Estimated by a model fitted to DFT

GaAs, F substituting for As complexed with Ge substituting for Ga by surrogate hybrid DFT (HSE06) => pairing energy (positive = bound) for (F$_\text{As}$-Ge$_\text{Ga}$)$^{•}$ from F$_\text{As}^{×}$ + Ge$_\text{Ga}^{•}$ 0.67 eV
beta-Ga$_{2}$O$_{3}$, Be in an interstitial position complexed with vanadium in an interstitial position by ML-hybrid DFT (HSE06) (remark: shallow levels aren't counted) => transition level (+3/+4) above E$_{v}$ 2.55 eV
ordered Hf$_{0.5}$Zr$_{0.5}$O$_{2}$ (space group Pc), Ta substituting for Zr complexed with F in an interstitial position, alloy in an ordered configuration by estimated hybrid DFT (HSE06) (remark: shallow levels aren't counted) => double donor level (+1/+2) above E$_{v}$ 0.51 eV
tetragonal SrTiO$_{3}$ (space group I4/mcm), Fe substituting for Ti complexed with Sb substituting for Sr by ML-hybrid DFT (HSE06) => pairing energy (positive = bound) for neutral pair from neutral constituents 2.52 eV
HfO2 (space group Pca21), S on O's site next to Sn on Hf's site by ML-estimated hybrid DFT (HSE06) => pairing energy (positive = bound) for neutral pair from neutral constituents 0.65 eV
m-ZrO$_{2}$, As substituting for Zr complexed with B substituting for Zr by surrogate hybrid DFT (HSE06) => pairing energy (positive = bound) for (As$_\text{Zr}$-B$_\text{Zr}$)′′′′ from As$_\text{Zr}$′′′ + B$_\text{Zr}$′ 0.35 eV
SiGe (space group F-43m), Mn migration by the interstitial mechanism, ordered zinc-blende, charge -1 by surrogate DFT (r2SCAN) => migration barrier 0.67 eV
GaN, Se substituting for N complexed with Zr substituting for Ga by estimated hybrid DFT (HSE06) => pairing energy (positive = bound) for p-type limit, E$_{F}$ = E$_{v}$ -0.68 eV